{"compound": "Pu3Sn3As3N", "space_group": "R-3m, no. 166", "method": "ML-r2SCAN+rVV10", "L*": 74.9}
{"compound": "Zr14Zn7Cu2Ag14Pd7", "space_group": "P63/mmc", "method": "ML-r2SCAN", "L*": 80.9}
{"compound": "Ti12Ge6C", "space_group": "Imm2", "method": "ML-r2SCAN", "L*": 75.5}
{"compound": "La2IrAgSi", "space_group": "P21/m, no. 11", "method": "ML-r2SCAN", "L*": 74.5}
{"compound": "SnTe3", "space_group": "Cmcm", "method": "ML-r2SCAN", "L*": 83.6}
{"compound": "CaPd2Si2", "space_group": "I4/mmm, no. 139", "method": "ML-r2SCAN", "L*": 82.1}
{"compound": "Rh2CS", "space_group": "R-3m, no. 166", "method": "ML-r2SCAN", "L*": 76.6}
{"compound": "TiFe4Sn2", "space_group": "P42/mnm, no. 136", "method": "ML-r2SCAN", "L*": 78.2}
{"compound": "BaCa4Ge", "space_group": "F-43m, no. 216", "method": "ML-r2SCAN", "L*": 75.1}
{"compound": "YPd2Ge2", "space_group": "I4/mmm, no. 139", "method": "ML-r2SCAN", "L*": 73.8}
{"compound": "Ti2ZrV", "space_group": "P4/mmm, no. 123", "method": "ML-r2SCAN", "L*": 75.5}
{"compound": "CeAl3Ge2Ir7", "space_group": "Immm, no. 71", "method": "ML-r2SCAN", "L*": 77.2}
{"compound": "Y2Ir3AlSi4", "space_group": "P-4m2", "method": "ML-r2SCAN", "L*": 73.7}
{"compound": "Lu6Ti6Se3N8", "space_group": "P4/mmm, no. 123", "method": "ML-r2SCAN", "L*": 67.8}
{"compound": "HoScAg2", "space_group": "P4/mmm, no. 123", "method": "ML-r2SCAN", "L*": 69.5}
{"compound": "Zn4Ni2Pd", "space_group": "R-3m, no. 166", "method": "ML-r2SCAN", "L*": 81.4}
{"compound": "Ba3Sb2SnGa", "space_group": "Imm2, no. 44", "method": "ML-r2SCAN", "L*": 68.7}
{"compound": "Ca8RuAu2", "space_group": "C2/m, no. 12", "method": "ML-r2SCAN", "L*": 81.0}
{"compound": "Gd2Ho3Zr2Zn2Pt4", "space_group": "P-43m, no. 215", "method": "ML-r2SCAN", "L*": 76.7}
{"compound": "AuPd9Sn2", "space_group": "P4/mmm, no. 123", "method": "ML-r2SCAN", "L*": 83.1}
{"compound": "Sr3Pd2Cu4", "space_group": "C2/m", "method": "ML-r2SCAN", "L*": 74.3}
{"compound": "ZrV18P12Ru2", "space_group": "C2/m, no. 12", "method": "ML-r2SCAN", "L*": 79.4}
{"compound": "Y4Ta5In2Ge5", "space_group": "Pm, no. 6", "method": "ML-r2SCAN", "L*": 75.0}
{"compound": "Sr2GaAs3", "space_group": "Fmmm, no. 69", "method": "ML-r2SCAN", "L*": 65.7}